Learned estimates of DFT results for possibly hypothetical materials (not calculations)

| Compound | Theory | Remark | Young's modulus E [GPa] |
|---|---|---|---|
| non-crystalline Ta-Al-Zr-O (cation ratio Ta:Al:Zr = 48:45:7) | ML-r2SCAN+rVV10 | a learned potential made the glass | 113 |
| non-crystalline Nb-Sn-Si-Zn-O (cation ratio Nb:Sn:Si:Zn = 50:23:17:10) | ML-r2SCAN+rVV10 | a learned potential made the glass | 79 |
| non-crystalline zirconium-silicon-selenium (21 at.% Zr, 11 at.% Si and 68 at.% Se) | ML-r2SCAN+rVV10 | a learned potential made the glass | 24.9 |
| amorphous Co71Si21Ta8 | ML-r²SCAN | a learned potential made the glass; the modulus is about 15% above a fully relaxed glass's | 180 |
| non-crystalline Si-In-O (cation ratio Si:In = 55:45) | ML-r2SCAN+rVV10 | a learned potential made the glass | 80 |
| non-crystalline Si-Zr-Zn-O (cation ratio Si:Zr:Zn = 73:17:10) | ML-r2SCAN+rVV10 | a learned potential made the glass | 68 |
| amorphous Sb69Ge11Te20 | ML-r2SCAN+rVV10 | a learned potential made the glass | 30.1 |
| non-crystalline zinc-hydrogen (82 at.% Zn and 18 at.% H, ρ = 2.113 g/cm³) | ML-r2SCAN+rVV10 | a learned potential made the glass | 77 |
| non-crystalline Si-B-Li-O (cation ratio Si:B:Li = 49:40:11) | ML-r2SCAN+rVV10 | a learned potential made the glass | 47.2 |
| amorphous Zr63Si25Y12 oxide | ML-r2SCAN+rVV10 | a learned potential made the glass | 116 |
| amorphous Sb19Se67Te14 | ML-r2SCAN+rVV10 | a learned potential made the glass | 17.3 |
| non-crystalline Zn-Sn-Ga-O (cation ratio Zn:Sn:Ga = 54:25:21) | ML-r2SCAN+rVV10 | a learned potential made the glass | 109 |
| amorphous copper-lead-boron (42 at.% Cu, 27 at.% Pb and 31 at.% B) | ML-r²SCAN | a learned potential made the glass; the modulus is about 15% above a fully relaxed glass's | 51.1 |
| non-crystalline aluminum-carbon-hydrogen (17 at.% Al, 41 at.% C and 42 at.% H, ρ = 1.965 g/cm³) | ML-r2SCAN+rVV10 | a learned potential made the glass | 120 |
| non-crystalline boron-nitrogen (78 at.% B and 22 at.% N, ρ = 3.126 g/cm³) | ML-r2SCAN+rVV10 | a learned potential made the glass | 624 |
| non-crystalline ITZO (Zn:Sn:In = 69:16:15) | ML-r2SCAN+rVV10 | a learned potential made the glass | 104 |
| non-crystalline germanium-antimony-tellurium (13 at.% Ge, 35 at.% Sb and 52 at.% Te) | ML-r2SCAN+rVV10 | a learned potential made the glass | 22.5 |
| non-crystalline Hf-Si-Ta-Ti-O (cation ratio Hf:Si:Ta:Ti = 29:28:29:14) | ML-r2SCAN+rVV10 | a learned potential made the glass | 94 |
| non-crystalline germanium-arsenic-selenium (47 at.% Ge, 10 at.% As and 43 at.% Se) | ML-r2SCAN+rVV10 | a learned potential made the glass | 32.8 |
| amorphous cobalt-hafnium-niobium-boron (75 at.% Co, 9 at.% Hf, 5 at.% Nb and 11 at.% B) | ML-r²SCAN | a learned potential made the glass; the modulus is about 15% above a fully relaxed glass's | 158 |
| amorphous Ni32Si27Ti25Mo16 oxide | ML-r2SCAN+rVV10 | a learned potential made the glass | 77 |
| non-crystalline Ti-Al-La-O (cation ratio Ti:Al:La = 49:26:25) | ML-r2SCAN+rVV10 | a learned potential made the glass | 111 |
| non-crystalline Y-Zr-Nb-O (cation ratio Y:Zr:Nb = 55:37:8) | ML-r2SCAN+rVV10 | a learned potential made the glass | 122 |
| non-crystalline antimony-tellurium-selenium (6 at.% Sb, 58 at.% Te and 36 at.% Se) | ML-r2SCAN+rVV10 | a learned potential made the glass | 18.0 |
| amorphous tungsten-iron-boron (51 at.% W, 38 at.% Fe and 11 at.% B) | ML-r²SCAN | a learned potential made the glass; the modulus is about 15% above a fully relaxed glass's | 201 |
| amorphous Fe50Se24Ta20C6 | ML-r²SCAN | a learned potential made the glass; the modulus is about 15% above a fully relaxed glass's | 90 |
| amorphous La40Al32Y17Mg11 oxide | ML-r2SCAN+rVV10 | a learned potential made the glass | 97 |
| amorphous In75Ag25 oxide | ML-r2SCAN+rVV10 | a learned potential made the glass | 93 |
| amorphous Si57Bi43 oxide | ML-r2SCAN+rVV10 | a learned potential made the glass | 56 |
| non-crystalline gallium-indium-selenium-sulfur (32 at.% Ga, 14 at.% In, 20 at.% Se and 34 at.% S) | ML-r2SCAN+rVV10 | a learned potential made the glass | 45.0 |
| non-crystalline Te/Ta-doped WO3 (12 cation % Te and 11 cation % Ta) | ML-r2SCAN+rVV10 | a learned potential made the glass | 42.1 |
| non-crystalline Al33.8B7.4O52.9N5.9 | ML-r2SCAN+rVV10 | a learned potential made the glass | 152 |